At the ML-r2SCAN and r2SCAN+rVV10 level, Br4Cl2Mo3O6 (Cm) shows a highest polar longitudinal optical phonon frequency of 981 cm-1. According to ML-r²SCAN, Mn3O14P4Sr (P21/c) has a highest polar longitudinal optical phonon frequency of 1219 cm-1. At the ML-r2SCAN+rVV10 and r2SCAN level, F12MgV2 (Ama2) shows a highest polar longitudinal optical phonon frequency of 849 cm-1. At the ML-r²SCAN level, AgDyO8S2 (P4/ncc) shows a highest polar longitudinal optical phonon frequency of 1261 cm-1. At the ML-r²SCAN level, Ag3GaSe3 (R3c) shows a highest polar longitudinal optical phonon frequency of 268 cm-1. At the ML-r2SCAN and r2SCAN+rVV10 level, S2SeY2 (Immm) shows a highest polar longitudinal optical phonon frequency of 356 cm-1. According to ML-r2SCAN and r2SCAN+rVV10, BeAl2Se4 (Pnma) has a highest polar longitudinal optical phonon frequency of 550 cm-1. According to ML-r2SCAN and r2SCAN+rVV10, ordered Mg0.5Cd0.5Te0.25S0.75 (C2) has a highest polar longitudinal optical phonon frequency of 377 cm-1.